Surrogate-model predictions (not first-principles results)

Pnma PdSi(111) on P-4m2 AlInP2(100) [zincblende (110)] was studied in ML-r²SCAN+rVV10 with HSE06 band edges (remark: this method failed a lab check), where its electron barrier equals 1.2 eV.